Estimated by a model fitted to DFT

| Compound | Functional | Work of separation [J/m²] |
|---|---|---|
| SrSe(100) on a BAs(100) substrate | ML-r2SCAN+rVV10 | 0.3 |